Rough figures, taken from calculations and perturbed at random

At the approximate HSE06 level, P at a site normally held by Te immediately neighbouring a single H interstitial in zinc-blende CdTe shows a complex binding energy, P_Te(-1) + H_i(+1) → P_Te–H_i(0) of 1.05 eV. According to approximate HSE06, a nearest-neighbor pair of phosphorus substituting for indium and beryllium in place of one indium atom in zinc-blende InP has a binding energy with pair and constituents neutral of 1.61 eV. At the approximate HSE06 level, Si substituting for Ge beside P in place of one Ge atom in germanium shows a charge-conserving binding energy for P_Ge(+1) + Si_Ge(0) → P_Ge–Si_Ge(+1) of -0.47 eV. According to approximate HSE06, substitutional P on the Si sublattice paired with a H atom at an interstitial site in zircon, ZrSiO4 has a binding energy for E_F pinned at the valence band's top of -0.23 eV. At the approximate HSE06 level, substitutional Ge on the Si site next to a vacancy left by a missing Si atom in silicon shows a binding energy (positive if they attract) (Ge_Si(0) + v_Si(+2) → Ge_Si–v_Si(+2)) of 0.2 eV. According to approximate HSE06, the Be_Ga-Ga_Sb complex in zinc-blende GaSb has a complex binding energy, Be_Ga(-1) + Ga_Sb(-2) → Be_Ga–Ga_Sb(-3) of -1.07 eV. At the approximate HSE06 level, C on Si's site next to a vacancy of Si in 4H-SiC (remark: C_Si–v_Si can rearrange into a lower defect; v_Si can rearrange into a lower defect) shows a binding energy (positive if they attract) (C_Si(0) + v_Si(-1) → C_Si–v_Si(-1)) of 0.26 eV. At the approximate HSE06 level, the Al_Zn-V_Zn complex in zinc-blende ZnSe shows a E_B (neutral) of 2.6 eV. At the approximate HSE06 level, Al substituting for Si paired with substitutional Ti on the Hf sublattice in hafnon, HfSiO4 shows a binding energy (positive if they attract) (Al_Si(+1) + Ti_Hf(+1) → Al_Si–Ti_Hf(+2)) of 0.85 eV. According to approximate HSE06, beryllium in place of one carbon atom paired with magnesium on the carbon site in cubic diamond (C) has an energy released by the reaction Be_C(-1) + Mg_C(+1) → Be_C–Mg_C(0) of 6.32 eV. At the approximate HSE06 level, Zr on Si's site next to interstitial H in α-quartz SiO2 (space group P3221) shows a pair binding energy at total charge +1 of 0.2 eV. At the approximate HSE06 level, the Al_Ge-Si_Ge complex in quartz-type GeO2 shows a binding energy for E_F pinned at the host's own trapped hole's level of -0.12 eV. At the approximate HSE06 level, Ti at a site normally held by In and Hf at a site normally held by In side by side in bixbyite In2O3 shows a binding energy of the neutral pair of -0.03 eV. According to approximate HSE06, a Ge atom occupying a Ga site paired with a Ga vacancy in alpha-GaN has a complex binding energy for total charge -2 of 1.51 eV. At the approximate HSE06 level, F at a site normally held by O with the F_O substitutional defect as its nearest neighbour in wurtzite ZnO shows a binding energy with pair and constituents neutral of -0.17 eV. According to approximate HSE06, a single F atom replacing O as a nearest neighbour of Sc substituting for Hf in polar orthorhombic HfO2 has a binding energy of the neutral pair of 5.38 eV. At the approximate HSE06 level, boron at an aluminum site next to a gallium atom occupying an aluminum site in wurtzite AlN shows a pair binding energy for a Fermi level at the conduction band's bottom of -0.05 eV. According to approximate HSE06, a single La atom replacing Hf and Sc occupying one Hf site on neighbouring sites in HfZrO4 (space group Pc) (an ordered alloy) (remark: the host may rearrange around La_Hf–Sc_Hf(0)) has a binding energy, neutral complex from neutral partners of 1.24 eV. According to approximate HSE06, a complex of a calcium atom occupying an yttrium site and silicon on the yttrium site in bixbyite Y2O3 (remark: the host may rearrange around Ca_Y–Si_Y(+2)) has a binding energy for Ca_Y(0) + Si_Y(+2) → Ca_Y–Si_Y(+2) of 0.91 eV. At the approximate HSE06 level, the first-neighbour pair formed by one Mg atom in place of a host Ga atom and one S atom in place of a host P atom in zinc-blende GaP (space group F-43m) shows a binding energy of the neutral pair of 3.26 eV. At the approximate HSE06 level, substitutional C on the As sublattice next to interstitial Li in zinc-blende GaAs shows a binding energy (positive if they attract) (Fermi level at the valence band's top) of 0.19 eV. According to approximate HSE06, the first-neighbour pair formed by one Li atom in place of a host Zn atom and a vacancy left by a missing Zn atom in InGaZnO4 (space group P2/m) (an ordered alloy) (remark: the host may rearrange around Li_Zn–v_Zn(0)) has a binding energy (positive if they attract) (Fermi level at mid-gap) of 0.13 eV. At the approximate HSE06 level, Sc on the Ti sublattice next to substitutional Sc on the Ti site in tetragonal SrTiO3 (remark: sensitive to the host's soft mode; the perfect host can distort, which the reference lacks) shows a binding energy with pair and constituents neutral of -0.45 eV. At the approximate HSE06 level, N in place of one Se atom next to O on the Se site in bulk 2H-WSe2 shows a binding energy evaluated at the conduction band's bottom of 0.57 eV.